Surrogate-model predictions

Task: estimate the estimated r2SCAN+rVV10 result for face-centered cubic Ag (111) on cubic SnTe (100) (remark: this method failed a lab check: work of separation).
Answer: work of separation 1.07 J/m²

Q: What does estimated r2SCAN+rVV10 give for orthorhombic MoP$_{2}$ (021) on hexagonal SrCuAs (0001) (remark: this method failed a lab check: work of separation)?
A: The work of separation is 1.22 J/m².

Task: estimate the estimated r2SCAN+rVV10 result for cubic NaF (100) on cubic RbF (100).
Answer: work of separation 0.25 J/m²

Task: estimate the estimated r2SCAN+rVV10 result for monoclinic Pt$_{3}$Si (10$\bar{1}$) on NiAs-type RhTe (10$\bar{1}$0).
Answer: work of separation 1.87 J/m²

Q: What does estimated r2SCAN+rVV10 give for Pm-3m HoHg(110) on Pm-3m TlCl(110) (remark: this method failed a lab check: work of separation)?
A: The work of separation is 1.39 J/m².

Q: What does estimated r2SCAN+rVV10 give for Pnma Ru4Si3(001) on Fd-3m ZrMo2(100)?
A: The work of separation is 4.94 J/m².

Q: What does estimated r2SCAN+rVV10 give for rhombohedral NaTmS$_{2}$ (0001) on orthorhombic TlF$_{3}$ (101)?
A: The work of separation is 1.4 J/m².

Task: estimate the estimated r2SCAN+rVV10 result for cubic SrMg (100) on CrB-type NiB (010).
Answer: work of separation 2.4 J/m²

Q: What does estimated r2SCAN+rVV10 give for cubic YPd$_{3}$ (110) on hexagonal Tb (10$\bar{1}$0)?
A: The work of separation is 3.63 J/m².

Q: What does estimated r2SCAN+rVV10 give for cubic Nb$_{3}$Sn (100) on zinc-blende ZnTe (100) (remark: this method failed a lab check: work of separation)?
A: The work of separation is 1.61 J/m².

Task: estimate the estimated r2SCAN+rVV10 result for Pm-3m ZrRu(110) on F-43m GaAs(110) (remark: this method failed a lab check: work of separation).
Answer: work of separation 2.68 J/m²

Q: What does estimated r2SCAN+rVV10 give for cubic YZn (111) on hcp Er (10$\bar{1}$0)?
A: The work of separation is 2.45 J/m².

Q: What does estimated r2SCAN+rVV10 give for cubic ZrN (100) on cubic LuPd (100)?
A: The work of separation is 3.37 J/m².

Q: What does estimated r2SCAN+rVV10 give for P4/mmm CoPt(101) on P63/mmc WS2(0001) (remark: this method failed a lab check: work of separation)?
A: The work of separation is 0.99 J/m².

Q: What does estimated r2SCAN+rVV10 give for rhombohedral RbDyO$_{2}$ (10$\bar{1}$1) on chalcopyrite MgGeP$_{2}$ (110)?
A: The work of separation is 0.82 J/m².

Task: estimate the estimated r2SCAN+rVV10 result for Mg (0001) on a ZrO2-terminated BaZrO$_{3}$ (001) substrate (remark: this method failed a lab check: a work of adhesion's change between two substrates).
Answer: work of separation 0.71 J/m²

Task: estimate the estimated r2SCAN+rVV10 result for Cmcm Pd3Te2(110) on Pnnm InS(010) (remark: this method failed a lab check: work of separation).
Answer: work of separation 0.9 J/m²

Q: What does estimated r2SCAN+rVV10 give for C40 TaGe$_{2}$ (10$\bar{1}$0) on fcc Pt (111)?
A: The work of separation is 4.06 J/m².

Q: What does estimated r2SCAN+rVV10 give for hexagonal Be (0001) on cubic NdSe (100)?
A: The work of separation is 1.71 J/m².

Q: What does estimated r2SCAN+rVV10 give for tetragonal CoSn$_{2}$ (101) on NaCl-type TbTe (100)?
A: The work of separation is 1.02 J/m².

Task: estimate the estimated r2SCAN+rVV10 result for Tl (0001) on a Li-terminated LiAlO$_{2}$ (101) substrate (remark: this method failed a lab check: a work of adhesion's change between two substrates).
Answer: work of separation 0.37 J/m²

Task: estimate the estimated r2SCAN+rVV10 result for cubic Laves phase ScNi$_{2}$ (100) on hexagonal Mg (10$\bar{1}$1).
Answer: work of separation 2.39 J/m²

Task: estimate the estimated r2SCAN+rVV10 result for Cmcm CaPtO3(010) on I41/amd CaCrO4(101).
Answer: work of separation 2.04 J/m²

Q: What does estimated r2SCAN+rVV10 give for perovskite CaSnO$_{3}$ (100) on orthorhombic SrHfO$_{3}$ (001)?
A: The work of separation is 3.22 J/m².

Q: What does estimated r2SCAN+rVV10 give for cubic YZn (100) on rock-salt TbN (100) (remark: this method failed a lab check: work of separation)?
A: The work of separation is 2.63 J/m².

Q: What does estimated r2SCAN+rVV10 give for cubic NbO (100) on cubic NbRuSb (100) (remark: this method failed a lab check: work of separation)?
A: The work of separation is 3.34 J/m².

Q: What does estimated r2SCAN+rVV10 give for chalcopyrite-type CuPN$_{2}$ (101) on tetragonal Sr$_{3}$Ti$_{2}$O$_{7}$ (001)?
A: The work of separation is 1.5 J/m².

Q: What does estimated r2SCAN+rVV10 give for cubic TaIr$_{3}$ (100) on hexagonal ScB$_{2}$ (11$\bar{2}$0)?
A: The work of separation is 5.14 J/m².

Task: estimate the estimated r2SCAN+rVV10 result for bcc Nb (111) on cubic AlAs (110) (remark: this method failed a lab check: work of separation).
Answer: work of separation 3.04 J/m²

Task: estimate the estimated r2SCAN+rVV10 result for hexagonal Nd (0001) on bcc K (111).
Answer: work of separation 0.55 J/m²

Q: What does estimated r2SCAN+rVV10 give for cubic RbGeI$_{3}$ (100) on orthorhombic BaTiO$_{3}$ (100)?
A: The work of separation is 0.62 J/m².

Task: estimate the estimated r2SCAN+rVV10 result for β′-TaRu (111) on orthorhombic Ta$_{5}$B$_{6}$ (111).
Answer: work of separation 5.12 J/m²